| Compound | Symmetry | Functional | Bulk modulus [GPa] |
|---|---|---|---|
| orthorhombic AuCu6Ni | Fddd | ML-DFT (r2SCAN) | 170 |
| SrZnIn2As2 | P-6m2 | ML-DFT (r2SCAN) | 44.8 |
| Ba8Au2Ga | C2/m | ML-DFT (r2SCAN) | 13.6 |
| Cu9O | Im-3m | ML-DFT (r2SCAN) | 158 |
| tetragonal AlIn2F5 | I4mm | ML-r²SCAN+rVV10 | 24.5 |
| triclinic CuCr8Ti10Si2O38 | P-1 | ML-r²SCAN+U+rVV10 | 213 |
| tetragonal Al4Ga2PtLa | P4/mmm | ML-DFT (r2SCAN) | 100 |
| D8m Cr5Si3 | - | ML-DFT (r2SCAN) | 139 |
| trigonal Pt3Fe6AlC2 | P-3 | ML-DFT-PBEsol | 225 |
| Ti8Si | Cmmm | ML-DFT (r2SCAN) | 119 |
| monoclinic C7H12O4 | C2 | ML-r²SCAN+rVV10 | 14.4 |
| tetragonal PdNiV4Al14 | P-4m2 | ML-DFT (r2SCAN) | 123 |
| orthorhombic PdNiO2 | Pmmm | ML-r²SCAN+U | 179 |
| triclinic CaSr4Se5 | P-1 | ML-r²SCAN+rVV10 | 47.6 |
| orthorhombic MoCo5Zn2NaO12 | P2_12_12 | ML-DFT (r2SCAN) | 170 |
| orthorhombic BiScCaSe4 | Pnma | ML-r²SCAN+rVV10 | 54 |
| orthorhombic RbSi4Sn | Pmn2_1 | ML-r²SCAN+rVV10 | 44.9 |
| trigonal WB2O4 | P3m1 | ML-r²SCAN+rVV10 | 177 |
| monoclinic Ag3Ga2Al2LaSr6 | Cm | ML-DFT (r2SCAN) | 31.2 |
| Ba4SnGePd2O12 | Pmmm | ML-r²SCAN+rVV10 | 158 |
| tetragonal InNb5Zn4 | P4/mmm | ML-DFT (r2SCAN) | 143 |
| orthorhombic Hf3CN2 | Cmcm | ML-DFT-PBEsol | 272 |
| Sc3MnAg2Bi | P4/mmm | ML-DFT (r2SCAN) | 74 |
| monoclinic NbSc12Sb2AsP10 | C2/m | ML-DFT (r2SCAN) | 100 |